Surrogate-model predictions

[surrogate r2SCAN+rVV10] P6/mmm NbAu2(11-20)/P6_3/mmc Co(10-11): work of separation per unit area = 4 J m-2
[surrogate r2SCAN+rVV10] Fm-3m Cu(110)/Pm-3m FeRh(100): work of separation per unit area = 3.5 J m-2
[surrogate r2SCAN+rVV10] Fm-3m Co(100)/Pm-3n Mo3Ga(111): work of separation per unit area = 4.3 J m-2
[surrogate r2SCAN+rVV10] I-42d CdSnP2(110)/Fm-3m Mg2Sn(110): work of separation per unit area = 1.1 J m-2
[surrogate r2SCAN+rVV10] R-3 ZnPtF6(01-12)/P4_2/mnm MgF2(110): work of separation per unit area = 0.4 J m-2
[surrogate r2SCAN+rVV10] Fm-3m ScS(100)/Fd-3m LaNi2(110): work of separation per unit area = 1.8 J m-2
[surrogate r2SCAN+rVV10] I4_1md NbP(001)/Pnnm CuSe2(101): work of separation per unit area = 3.4 J m-2
[surrogate r2SCAN+rVV10] Fm-3m Co2FeGa(100) on Pa-3 PdSb2(100): work of separation per unit area = 2.5 J m-2
[surrogate r2SCAN+rVV10] I41/amd Sn(110) on Pm-3m TmAu(110): work of separation per unit area = 1.9 J m-2
[surrogate r2SCAN+rVV10] I4/mmm MoSi2(101)/Pnma Cr3C(010): work of separation per unit area = 5.4 J m-2
[surrogate r2SCAN+rVV10] P6/mmm NbAu2(11-20)/R-3m GaGeTe(0001) (remark: this method failed a lab check: work of separation): work of separation per unit area = 1 J m-2
[surrogate r2SCAN+rVV10] Pm-3m LaCd(100)/Pm-3m LuPd(100): work of separation per unit area = 2.7 J m-2
[surrogate r2SCAN+rVV10] Pm-3m ThRh3(111) on Im-3m Li(111): work of separation per unit area = 2.2 J m-2
[surrogate r2SCAN+rVV10] R-3c NdAlO3(10-14)/F-43m BeSe(110): work of separation per unit area = 1.1 J m-2
[surrogate r2SCAN+rVV10] P-6m2 WC(10-10)/F-43m CuI(110) (remark: this method failed a lab check: work of separation): work of separation per unit area = 1.2 J m-2
[surrogate r2SCAN+rVV10] Fm-3m HfC(100)/P6_3/mmc V2AlC(0001): work of separation per unit area = 3.9 J m-2